ML estimates for materials that may not exist (not calculations)

With ML-r²SCAN+rVV10 with HSE06 band edges, we obtain for HfB₂(101̄1)/SrTiO₃(100) (remark: this method failed a lab check) an n-type SBH of 0.32 eV. With ML-r²SCAN+rVV10 with HSE06 band edges, we obtain for Sr(0001)/MgF₂(100) (remark: this method failed a lab check) an n-type SBH of 1.42 eV. Calculations on TiW(111) [bcc (111)]/ScCl₃(0001) with ML-r²SCAN+rVV10 with HSE06 band edges (remark: this method failed a lab check) yield an n-type SBH of 0.69 eV. Calculations on LuIr₂(100)/AlInAs₂(001) [zincblende (100)] with ML-r²SCAN+rVV10 with HSE06 band edges (remark: this method failed a lab check) yield an n-type SBH of 0.63 eV. With ML-r²SCAN+rVV10 with HSE06 band edges, we obtain for TiN(100)/AgI(100), lattice match 2 (remark: this method failed a lab check) an n-type SBH of 0.29 eV. Calculations on ScAs(100)/MgF₂(100) with ML-r²SCAN+rVV10 with HSE06 band edges (remark: this method failed a lab check) yield an n-type SBH of 2.46 eV. With ML-r²SCAN+rVV10 with HSE06 band edges, we obtain for PtIn₂(110)/ScAlN₂(100) [wurtzite (11-20)], lattice match 2 (remark: this method failed a lab check) an n-type SBH of 2.29 eV. Calculations on Sb(0001)/DyNiSb(110) with ML-r²SCAN+rVV10 with HSE06 band edges (remark: this method failed a lab check; 4f levels left out) yield an n-type SBH of 0.13 eV. Calculations on YAg(110)/MgBr₂(0001) with ML-r²SCAN+rVV10 with HSE06 band edges (remark: this method failed a lab check) yield an n-type SBH of 0.40 eV. With ML-r²SCAN+rVV10 with HSE06 band edges, we obtain for P42/mnm Ti2N(210) on P-6m2 GaSe(0001) (remark: this method failed a lab check) an n-type SBH of 0.96 eV. With ML-r²SCAN+rVV10 with HSE06 band edges, we obtain for Na(110)/BaSe₃(101) (remark: this method failed a lab check) an n-type SBH of 0.40 eV. With ML-r²SCAN+rVV10 with HSE06 band edges, we obtain for ZrSi₂(010)/stannite Cu₂CdGeS₄(110) (remark: this method failed a lab check) an n-type SBH of 0.57 eV. Calculations on NiAl(110)/AlO₂H(100), lattice match 2 with ML-r²SCAN+rVV10 with HSE06 band edges (remark: this method failed a lab check) yield an n-type SBH of 3.50 eV. With ML-r²SCAN+rVV10 with HSE06 band edges, we obtain for V₈N(110)/trigonal Si₃N₄(101̄0) (remark: this method failed a lab check) an n-type SBH of 3.61 eV. With ML-r²SCAN+rVV10 with HSE06 band edges, we obtain for Fm-3m NdSb(100) on P-3m1 MgBe2N2(0001), fit 3 (remark: this method failed a lab check; 4f levels left out) an n-type SBH of 3.60 eV. With ML-r²SCAN+rVV10 with HSE06 band edges, we obtain for LaB₆(111)/BaCu₄S₃(010) (remark: this method failed a lab check) an n-type SBH of 0.19 eV. With ML-r²SCAN+rVV10 with HSE06 band edges, we obtain for ZrW₂(110)/trigonal Si₃N₄(101̄0) (remark: this method failed a lab check) an n-type SBH of 3.57 eV. With ML-r²SCAN+rVV10 with HSE06 band edges, we obtain for Cu(111)/orthorhombic SrZrO₃(010) (remark: this method failed a lab check) an n-type SBH of 1.87 eV. With ML-r²SCAN+rVV10 with HSE06 band edges, we obtain for Fddd TiGe2(010) on P42/m La2Pd2O5(110) (remark: this method failed a lab check) an n-type SBH of 0.87 eV. Calculations on Bi(011̄2)/B₆O(011̄2) with ML-r²SCAN+rVV10 with HSE06 band edges (remark: this method failed a lab check) yield an n-type SBH of 1.37 eV. With ML-r²SCAN+rVV10 with HSE06 band edges, we obtain for FeAl₆(100)/Ba₂HfS₄(001) (remark: this method failed a lab check) an n-type SBH of -0.71 eV. With ML-r²SCAN+rVV10 with HSE06 band edges, we obtain for Zr₉S₂(001)/InGaN₂(010) [wurtzite (10-10)] (remark: this method failed a lab check) an n-type SBH of -0.12 eV. Calculations on YSe(100)/YPtSb(100) with ML-r²SCAN+rVV10 with HSE06 band edges (remark: this method failed a lab check) yield an n-type SBH of 0.63 eV. Calculations on HfN(100)/trigonal SiO₂(101̄0) with ML-r²SCAN+rVV10 with HSE06 band edges (remark: this method failed a lab check) yield an n-type SBH of 2.82 eV.